Q: What does an ML model of the study of a defect (r2SCAN+rVV10, against HSE06's band edges) give for a hydrogen interstitial defect in Ag2HgSnSeS3 (Cm) (remark: further charges may be stable)?
A: The defect's formation energy in mid-gap, under the growth that favours it is 0.8 eV.

Task: estimate the ML-DFT (r2SCAN) result for HfTi2Te (Pnma).
Answer: phonon-limited resistivity at 300 K 127 μΩ cm

Task: estimate the ML-r2SCAN and r2SCAN+rVV10 result for Pb2TeCl6 (P21/c).
Answer: static dielectric constant 21

Q: What does ML-DFT (r2SCAN) give for a (001)-oriented Be5B3 surface (I4/mcm)?
A: The surface energy is 1.4 J/m2.

Q: What does ML-DFT (r2SCAN) give for an isolated Ni solute atom in α-aluminum?
A: The heat of solution from its element is -0.9 eV.

Q: What does ML-DFT (r2SCAN) give for Ba5Ge4 (C2/m)?
A: The shear modulus is 18 GPa.

Task: estimate the ML-HSEsol result for Sc4In2GaSi2Ir10S (P1).
Answer: formation energy -0.9 eV/atom

Q: What does ML-r2SCAN+rVV10 give for a (101)-oriented Cs2LiAlAsSb surface (Pbam)?
A: The ionization energy is 2.4 eV.

Task: estimate the ML-DFT (r2SCAN) result for the Rh_As + As_Rh antisite pair in Ba3Sn3As10Rh (C2) (charge: 0).
Answer: energy to exchange two nearby atoms 1.7 eV

Q: What does ML-hybrid DFT (HSE06) give for amorphous Sb16Ga10Se47Te27 (remark: a learned potential made the glass)?
A: The predicted gap without tail states is 1.4 eV.

Task: estimate the ML-r2SCAN+rVV10 with HSE06 band edges result for a phosphorus vacancy defect in MgGeAsP (I212121) (remark: further charges may be stable).
Answer: transition level above valence band (0/-1) 0.8 eV

Q: What does ML-r2SCAN+rVV10 with HSE06 band edges give for the RhTe2/1L-Sb2Te3 junction (remark: this method failed a lab check)?
A: The electron barrier is 0.2 eV.

Task: estimate the ML-r2SCAN with HSE06's shift result for amorphous Zr76Sr18Sc6 oxynitride with 82% N (remark: a learned potential made the glass; this method failed a lab check).
Answer: predicted Tauc gap 2.7 eV

Task: estimate the ML-r2SCAN+U result for Sr3Mn2O7 (Cmc21).
Answer: mean electron effective mass 0.6 m_e

Q: What does ML-DFT (r2SCAN) give for a (0001)-oriented Mg15AlTe8S8 surface (R3m)?
A: The surface energy is 0.5 J/m2.

Task: estimate the ML-DFT (r2SCAN) result for Zr8CuSb14Pd (P1).
Answer: plasma frequency 2.6 eV

Q: What does ML-r2SCAN+rVV10 give for a (110)-oriented Zr5NbSi4 surface (F222)?
A: The work function is 4.0 eV.

Task: estimate the ML-DFT (r2SCAN) result for FeBC glass (atomic ratio Fe:B:C = 73:20:7) (remark: a learned potential made the glass).
Answer: density 7.2 g/cm³

Task: estimate the ML-DFT (r2SCAN) result for PbZr(PO4)2 (C2/m).
Answer: hole mass 3.1 m_e

Task: estimate the ML-r2SCAN+rVV10 result for monolayer PtS2 on HfSiS.
Answer: unrelaxed work of separation 0.3 J/m²

Task: estimate the ML-r2SCAN and r2SCAN+rVV10 result for Mo3Se4S2 (Pmn21).
Answer: electronic permittivity 12

Task: estimate the ML-DD-RSH-CAM result for interstitial H in LiNbO3 (R-3) (remark: further charges may be stable).
Answer: transition level above valence band (+1/0) 5.1 eV

Task: estimate the ML-r2SCAN+D3 result for amorphous Ga23Si24S36Se17 (remark: a learned potential made the glass).
Answer: predicted gap without tail states 2.1 eV

Q: What does ML-DFT (r2SCAN) give for an isolated Bi solute atom in bcc vanadium?
A: The heat of solution from its element is 0.6 eV.